# Surrogate-model predictions for real and hypothetical materials

[ML-r2SCAN + SOC] trigonal BaNbO6V (space group P312): spin-splitting parameter α of the valence band = 0.1272 eV Å
[ML-r2SCAN+rVV10 shifted to the HSE06 gap] triclinic CrLa6S14Sn2 (space group P1): n_∞ = 2.46
[ML-r2SCAN] monoclinic BrCs2ORb (space group Pm): non-SOC r2SCAN band gap = 1.47 eV
[ML-r2SCAN shifted to the HSE06 gap] tetragonal F7K2RbZn2 (space group I4/mmm): direct absorption coefficient at 589 nm = 0.0 per μm
[ML-r2SCAN+U and HSE06] triclinic As4H10NiO16 (space group P-1): highest polar longitudinal optical phonon frequency = 3443 cm^-1
[ML-r2SCAN and r2SCAN+rVV10] Zr(OH)Cl (space group C2/m): optical birefringence = 0.263
[ML-r2SCAN shifted to the HSE06 gap + SOC] rhombohedral BiTbTe3 (space group R3m): optical birefringence (λ → ∞) = 0.260
[ML-HSE06] orthorhombic B3GaO6 (space group Ibam): predicted E_g^dir = 6.25 eV